Estimated by a model fitted to DFT

1. diamond cubic Si (Fd-3m), Ni interstitial adjacent to a single Co interstitial: surrogate HSE06 pair binding energy (Co_i(+1) + Ni_i(0) → Co_i–Ni_i(+1)) 0.11 eV
2. rutile SnO2 (P42/mnm), arsenic atom occupying an oxygen site paired with a tellurium atom occupying an oxygen site: ML-estimated HSE06 defect-pair binding energy for As_O(-1) + Te_O(0) → As_O–Te_O(-1) 0.55 eV
3. rhombohedral LaAlO3, single F interstitial paired with substitutional Ta on the Al site at nearest-neighbour distance: ML-predicted HSE06 binding energy with the Fermi level at mid-gap 0.7 eV
4. litharge-type SnO, Fe_int(+2): ML-HSE06 migration barrier 0.59 eV
5. 4H-SiC, B at a site normally held by C and a single F atom replacing Si side by side: ML-HSE06 (remark: shallow levels aren't counted) transition level above valence band (+2/+1) 0.81 eV
6. zircon (ZrSiO4), first-neighbour pair formed by As substituting for O and Y substituting for Zr: ML-predicted HSE06 (remark: shallow levels aren't counted) +2/+1 thermodynamic level (from VBM) 2.1 eV
7. Hf0.5Zr0.5O2 in hafnia's polar orthorhombic form, with Hf and Zr in alternate (001) planes, Sc atom occupying a Zr site next to substitutional Ti on the Hf sublattice: surrogate HSE06 binding energy of the pair in charge state -3 -0.27 eV
8. A-type La2O3, complex of C on the O site and Hf in place of one La atom: ML-estimated HSE06 (remark: shallow levels aren't counted) -1/-3 level, VBM-referenced 5.19 eV
9. Al2O3 (R-3c), mobile interstitial W carrying total charge +3, corundum: estimated r2SCAN migration enthalpy 3.68 eV
10. polar orthorhombic HfO2, complex of one Be atom in an interstitial position and a single Nb atom replacing Hf at nearest-neighbour separation: surrogate HSE06 (remark: shallow levels aren't counted) -3/-4 ionization level above the VBM 5.75 eV
11. zinc-blende InP, In monovacancy immediately neighbouring a single Re atom replacing In: surrogate HSE06 binding energy (positive if they attract) (between neutral defects) 1.65 eV
12. BN, interstitially diffusing Ca with charge +2, zinc-blende: estimated HSE06 hopping barrier for long-range diffusion 2.05 eV
13. sinoite (Si2N2O), O monovacancy and S at a site normally held by O side by side: surrogate HSE06 binding energy for S_O(0) + v_O(+2) → S_O–v_O(+2) 0.33 eV
14. fluorite CeO2, nearest-neighbour configuration of the Sc-on-Ce substitution and the Fe-on-Ce substitution: surrogate HSE06 (remark: shallow levels aren't counted) position of the -2/-3 level above the VBM 2.63 eV
15. β-Si3N4, complex of substitutional Br on the N sublattice and Ca in place of one Si atom: ML-HSE06 pair binding energy for a Fermi level at mid-gap 3.16 eV
16. Cu2O (Pn-3m), Ge on Cu's site next to Zn on Cu's site: ML-estimated HSE06 (remark: shallow levels aren't counted) +2/+1 ionization level above the VBM 0.99 eV
17. zinc-blende ZnS, Zn on S's site next to interstitial C: ML-estimated HSE06 (remark: shallow levels aren't counted) transition level above valence band (+2/+1) 1.57 eV
18. InGaZnO4 (P2/m), complex of one Ti atom in place of a host In atom and the F interstitial at nearest-neighbour separation, an ordered alloy: estimated HSE06 (remark: shallow levels aren't counted) +1/0 level, VBM-referenced 0.62 eV
19. rock-salt MgO, C on Mg's site next to In on Mg's site: surrogate HSE06 (remark: shallow levels aren't counted) ε(-3/-4) referenced to the valence band edge 6.47 eV
20. wurtzite AlN, single As atom replacing N with substitutional Ba on the Al site as its nearest neighbour: estimated HSE06 pair binding energy at total charge +4 2.4 eV
21. wurtzite ZnO, Cu interstitial beside an O vacancy: surrogate HSE06 binding energy (Fermi level at mid-gap) -0.06 eV
22. tetragonal SrTiO3 (I4/mcm), substitutional P on the Ti site as a nearest neighbour of a single O interstitial: ML-predicted HSE06 complex binding energy for total charge +3 0.25 eV
23. bulk 2H-MoS2, one S atom in place of a host Mo atom and one H atom in an interstitial position on neighbouring sites: ML-predicted HSE06 association energy for S_Mo(-1) + H_i(+1) → S_Mo–H_i(0) 1.41 eV
24. NiSi2 (Fm-3m), Bi_Ni + V_Ni complex, fluorite-type: ML-r2SCAN migration barrier 3.56 eV
25. beta-Ga2O3 (C2/m), Ba on Ga's site next to interstitial Cl: ML-HSE06 equilibrium binding energy at the host's own trapped hole's level 0.44 eV
26. α-quartz SiO2, interstitial K next to interstitial Li: surrogate HSE06 binding energy when E_F lies at mid-gap -1.02 eV
27. zinc-blende SiGe, first-neighbour pair formed by one P atom in place of a host Si atom and As substituting for Ge, an ordered alloy: ML-predicted HSE06 binding energy (positive if they attract) (between neutral defects) 0.44 eV
28. rutile GeO2 (P42/mnm), In on Ge's site next to interstitial vanadium (V, which isn't a vacancy): surrogate DFT-HSE06 (remark: shallow levels aren't counted) transition level above valence band (+1/0) 3.18 eV
29. Nb, Cr_Nb-V_Nb pair, bcc: surrogate r2SCAN diffusion barrier 1.03 eV
30. zinc-blende GaAs, complex of interstitial copper and an extra, interstitial hydrogen atom: ML-HSE06 Fermi-level-dependent binding energy at the conduction band's bottom 0.96 eV
31. ZnTe, Nb atom at an interstitial site [+2], zinc-blende: ML-HSE06 kinetic barrier to long-range diffusion 1.48 eV
32. LiTaO3, Au atom at an interstitial site in charge state +2, rhombohedral: ML-estimated r2SCAN migration energy 1.43 eV